Estimates for ideal, clean interfaces

At the ML-r2SCAN+rVV10 level, a film of tetragonal Ba3TiS5(001) on tetragonal magnesium silicon arsenide (001) shows a separation work of 1.2 J m⁻².
According to ML-r2SCAN+rVV10, a film of hexagonal YGa2(10-11) on cubic indium antimonide (110) (remark: this method failed a lab check: work of separation) has a separation work of 1.1 J m⁻².
According to ML-r2SCAN+rVV10, Fm-3m Co(110) on P63/mmc Ti2InN(0001) has a separation work of 4.8 J m⁻².
According to ML-r2SCAN+rVV10, a film of tetragonal NbIr(100) on monoclinic Sr2Ru3O10(10-1) has a separation work of 5.5 J m⁻².